At the ML-r2SCAN+rVV10 level, melt-quenched amorphous Zn0.55W0.24Ge0.21O1.69 (remark: a learned potential made the glass) shows a material density of 5.64 g/cm3.
At the ML-r2SCAN with HSE06 band edges level, a Ho dopant on a Co site in Co2K4Fr2O5 (No. 136) (remark: further charges may be stable; 4f levels left out) shows an E(−/0) - E_VBM of 2.79 eV.
At the ML-r2SCAN+U level, Cd5V5O14 (No. 148) shows a compression modulus of 158 GPa.
At the ML-DFT (r2SCAN) level, the (01-12) surface plane of BeTiO3 (No. 148) shows an ionization energy of 7.11 eV.